README: all listed values are machine-learned estimates of what the stated method would give and should not be cited as calculations or measurements. Some random noise has been added.

Estimated HSE06 hybrid DFT predicts the incremental binding energy (separate cluster and interstitial minus the combined complex, all neutral) for the defect in Ge made by adding an extra cobalt atom between lattice sites to the vacancy-centred In4V cluster to be about 1.41 eV.
Question: For a complex of a Co interstitial and Sc at a substitutional site in diamond cubic silicon (Fd-3m, no. 227), what is the pair binding energy for neutral pair from neutral constituents (isolated defects minus complex) in estimated HSE06 hybrid DFT? Answer: 1.7 eV.
Note that the estimated HSE06 hybrid DFT interstitial detachment energy (cost of moving the added interstitial far from the cluster, all species neutral) for the ruthenium interstitial attached to the vacancy-centred BiV cluster in diamond cubic elemental silicon is 2.75 eV.
If you need the trap binding energy (last interstitial only, all species neutral, positive if trapped) for the defect in elemental silicon made by adding an extra silver atom between lattice sites to a vacancy decorated with four S on adjacent substitutional sites, estimated HSE06 hybrid DFT gives about 2.21 eV.
Our estimated HSE06 hybrid DFT estimate of the pair binding energy for neutral pair from neutral constituents (energy released on pairing) for the (Ta$_\text{Ge}$–Ag$_\text{i}$) defect complex in zincblende Si$_{0.5}$Ge$_{0.5}$ (F$\bar{4}$3m, No. 216, ordered alloy phase) is 1.2 eV.
With exchange and correlation described by estimated HSE06 hybrid DFT, the total binding energy (neutral cluster relative to all its separate neutral parts, positive if bound) for a vacancy with two Sn and two Be on neighbouring lattice sites in diamond-cubic Ge (Fd-3m) is 2.58 eV.
For gold at an interstitial site held at the B4V cluster in Ge (remark: all defects neutral), we find the estimated HSE06 hybrid DFT incremental interstitial binding energy to be 4.3 eV.
